Estimated by a model fitted to DFT

[ML-r²SCAN+rVV10] ThN(111) (Fm-3m)/C(110) (Fd-3m) junction (remark: this method failed a lab check: work of separation): work of separation W_sep = 4.85 J/m²
[ML-r²SCAN+rVV10] BaMgF4(010) (Cmc21)/KSmS2(10-14) (R-3m) junction: work of separation W_sep = 0.68 J/m²
[ML-r²SCAN+rVV10] Pd(100) (Fm-3m)/LaCuO2(01-12) (R-3m) junction (remark: this method failed a lab check: work of separation): work of separation W_sep = 1.44 J/m²
[ML-r²SCAN+rVV10] Ni3Sn4(20-1) (C2/m)/RuAl(100) (Pm-3m) junction: work of separation W_sep = 3.9 J/m²
[ML-r²SCAN+rVV10] P4/mmm TiAl(110) on Fd-3m ZrW2(110): work of separation W_sep = 4.07 J/m²
[ML-r²SCAN+rVV10] Pm-3m TbZn(110) on Cmcm Fe3Al2Si4(021): work of separation W_sep = 2.87 J/m²
[ML-r²SCAN+rVV10] Pm-3m Ca3SnO(110) on Fm-3m KBr(110): work of separation W_sep = 0.67 J/m²
[ML-r²SCAN+rVV10] Zr5Si3(0001) (P63/mcm)/ThNi2(0001) (P6/mmm) junction: work of separation W_sep = 4.27 J/m²
[ML-r²SCAN+rVV10] TaB(111) (Cmcm)/Ag(100) (Fm-3m) junction: work of separation W_sep = 2.76 J/m²
[ML-r²SCAN+rVV10] Y(0001) on NaTaO3(010) (orthorhombic perovskite structure) (remark: this method failed a lab check: a work of adhesion's change between two substrates): work of separation W_sep = 1.25 J/m²
[ML-r²SCAN+rVV10] Hf3AlN(001) (Cmcm)/BaMg2P2(0001) (P-3m1) junction (remark: this method failed a lab check: work of separation): work of separation W_sep = 1.58 J/m²
[ML-r²SCAN+rVV10] I4/mcm BaTe2(112) on I4/mmm Pr2O2Te(101): work of separation W_sep = 0.73 J/m²
[ML-r²SCAN+rVV10] TaB(111) (Cmcm)/YF3(010) (Pnma) junction (remark: this method failed a lab check: work of separation): work of separation W_sep = 0.77 J/m²
[ML-r²SCAN+rVV10] Mg(10-10) (P63/mmc)/Ba4As2O(001) (I4/mmm) junction (remark: this method failed a lab check: work of separation): work of separation W_sep = 0.96 J/m²
[ML-r²SCAN+rVV10] I-4 Zr3Te(101) on P63/mmc Zr2InN(0001): work of separation W_sep = 2.92 J/m²
[ML-r²SCAN+rVV10] MgTe2(110) (Pa-3)/ZrO2(110) (Fm-3m) junction: work of separation W_sep = 0.99 J/m²
[ML-r²SCAN+rVV10] SrZrO3(001) (Pnma)/Ba2MgWO6(110) (Fm-3m) junction: work of separation W_sep = 1.3 J/m²
[ML-r²SCAN+rVV10] I4/mcm Nb5Si3(110) on P42/mnm ZnF2(100) (remark: this method failed a lab check: work of separation): work of separation W_sep = 1.87 J/m²
[ML-r²SCAN+rVV10] InTaO4(110) (P2/c)/K2Te(111) (Fm-3m) junction: work of separation W_sep = 0.7 J/m²
[ML-r²SCAN+rVV10] Cu2SnTe3(010) (Imm2)/CuAu(101) (P4/mmm) junction: work of separation W_sep = 1.2 J/m²
[ML-r²SCAN+rVV10] Fe(110) (Im-3m)/Cu2CdGeSe4(103) (I-42m) junction (remark: this method failed a lab check: work of separation): work of separation W_sep = 2.36 J/m²
[ML-r²SCAN+rVV10] P4/nmm InBi(001) on Pm-3m ScPt3(111): work of separation W_sep = 1.85 J/m²
[ML-r²SCAN+rVV10] Pd2B(010) (Pnnm)/Mo2C(111) (Pbcn) junction: work of separation W_sep = 3.57 J/m²
[ML-r²SCAN+rVV10] Fe(110) (Im-3m)/W(110) (Pm-3n) junction: work of separation W_sep = 5.01 J/m²
[ML-r²SCAN+rVV10] ThNi2(10-11) (P6/mmm)/PbI2(0001) (P63mc) [4H polytype] junction (remark: this method failed a lab check: work of separation): work of separation W_sep = 0.76 J/m²
[ML-r²SCAN+rVV10] TiSb2(110) (I4/mcm)/YCu5(10-10) (P6/mmm) junction: work of separation W_sep = 2.19 J/m²
[ML-r²SCAN+rVV10] HoTl(110) (Pm-3m)/BaI2(001) (Pnma) junction (remark: this method failed a lab check: work of separation): work of separation W_sep = 0.61 J/m²
[ML-r²SCAN+rVV10] La(100) (Fm-3m)/Li3Sb(100) (Fm-3m) junction (remark: this method failed a lab check: work of separation): work of separation W_sep = 1.09 J/m²
[ML-r²SCAN+rVV10] ScPt(110) (Pm-3m)/Pd3S(110) (Cmcm) junction: work of separation W_sep = 3.23 J/m²
[ML-r²SCAN+rVV10] Pt(111) on MoN(10−10) (δ-MoN structure) (remark: this method has passed no lab check, and failed one on pairs that react): work of separation W_sep = 2.66 J/m²
[ML-r²SCAN+rVV10] YCuS2(100) (Pnma)/KSnAs(10-10) (P63mc) junction: work of separation W_sep = 0.68 J/m²
[ML-r²SCAN+rVV10] BaMoO3(110) (Pm-3m)/ZnSe(110) (F-43m) junction (remark: this method failed a lab check: work of separation): work of separation W_sep = 1.04 J/m²